Rough figures, taken from calculations and perturbed at random

Calculations on Ta on Hf's site in HfZrO4 (Pc) (an ordered alloy) with approximate HSE06 yield a +1/0 thermodynamic level below the CBM of 0.81 eV.
Calculations on a Nb_W substitution next to the W vacancy in tungstenite (WS2) (P63/mmc) with approximate HSE06 yield a depth of the -1/-2 level below the CBM of 1.14 eV.
With approximate HSE06, we obtain for a single Ge atom replacing C in the first coordination shell of substitutional Be on the C site in C (Fd-3m) (remark: at or just beyond a band edge in HSE06) a ε(+1/0) measured down from the conduction band edge of 5.12 eV.
Calculations on a complex of a Ge atom occupying an Al site and a vacancy on the Al site in 2H-AlN with approximate HSE06 yield a +2/+1 thermodynamic level below the CBM of 5.01 eV.